What's the ML-estimated atomic volume of H6C3Se2N? It's 12.0 Å^3.
What's the ML-estimated lattice constant c of NaPb2Br2BO3 (#155)? It's 6.77 ångströms.
What's the ML-estimated atomic volume of AsMg2O7V? It's 12.2 Å^3.
What's the ML-estimated refractive index of EuSiAs2? It's 3.6.
What's the ML-estimated atomic volume of YAu2? It's 20 Å^3.
What's the ML-estimated elastic constant C11 of Ca2Cu3Br2O4? It's 179 gigapascals.
What's the ML-estimated lattice constant of LaC6 (#194)? It's 4.402 Angstrom.
What's the ML-estimated thermal conductivity of ErMgBi (#216)? It's 0.021 W/(cm K).
What's the ML-estimated Debye temperature of BaIn2O0.8S3.2? It's 245 K.
What's the ML-estimated thermal conductivity of CsTm3HgS6? It's 0.018 W/(cm K).
What's the ML-estimated melting point T_m of Au3P (#17)? It's 1005 K.
What's the ML-estimated elastic stiffness constant C33 of DyNi2La2C? It's 100 GPa.